ML estimates for known or invented materials (not simulated directly)

Q: What does ML-r2SCAN give for Os3Pd on amorphous Al2O3 (remark: a learned potential made the glass; this method failed a lab check)?
A: The gate electrode EWF is 4.65 eV.

Q: What does ML-r²SCAN+rVV10 give for SrTiO₃(110) [Pm-3m]/Fe₂O₃(01-12) [R-3c] (remark: this method failed a lab check)?
A: The work of separation W_sep is 1.59 J/m^2.

Task: estimate the ML-r2SCAN result for AuGa₂Ge₂Si₃P₆(001) surface (Cm).
Answer: vacuum work function 4.96 eV

Q: What does ML-r2SCAN give for a largely disordered Y₃Tl electrode on a-ZrO₂ (remark: a learned potential made the glass; this method failed a lab check)?
A: The gate electrode EWF is 3.51 eV.